Task: estimate the ML-r²SCAN+rVV10 result for LaZnSnAs (I4/mmm).
Answer: lowest plasmon frequency 14 eV

Task: estimate the ML-r2SCAN result for AgSn₄ (R3̄m).
Answer: lowest plasmon frequency 13 eV

Task: estimate the ML-r2SCAN result for Ta₂LiCuN (P4/mmm).
Answer: lowest plasmon frequency 16 eV

Task: estimate the ML-r2SCAN result for Mg6Zr2GeIr3 (P-42m).
Answer: lowest plasmon frequency 15 eV

Q: What does ML-r2SCAN give for Sc₃RuAg₂ (Cmmm)?
A: The lowest plasmon frequency is 12 eV.

Task: estimate the ML-r2SCAN result for ErCuSb (P6₃/mmc).
Answer: lowest plasmon frequency 15 eV

Q: What does ML-r2SCAN give for Al3FeNi10Ru4 (I4)?
A: The lowest plasmon frequency is 18 eV.

Q: What does ML-r²SCAN+rVV10 give for Th12CoGe4Te2As7 (C2/m)?
A: The lowest plasmon frequency is 15 eV.

Q: What does ML-r2SCAN give for ordered Li₆Hf₀.₂₅Ti₀.₇₅Au (Imm2)?
A: The lowest plasmon frequency is 10 eV.

Q: What does ML-r2SCAN give for BaAg₆Sn₆ (Immm)?
A: The lowest plasmon frequency is 11 eV.

Task: estimate the ML-r2SCAN result for SrNiAgP (P4/nmm).
Answer: lowest plasmon frequency 12 eV

Q: What does ML-r2SCAN give for Hf₇Mg₈ZrTl₇Cd (P3m1)?
A: The lowest plasmon frequency is 13 eV.

Q: What does ML-r2SCAN give for Y₆Mg₈TaZn₉ (Pm)?
A: The lowest plasmon frequency is 13 eV.

Q: What does ML-r2SCAN give for YAlSi (Pnma)?
A: The lowest plasmon frequency is 15 eV.

Q: What does ML-r2SCAN give for TiAl₂Fe₂Rh (R3m)?
A: The lowest plasmon frequency is 19 eV.

Q: What does ML-r2SCAN give for TaIrAl₂ (Pbam)?
A: The lowest plasmon frequency is 21 eV.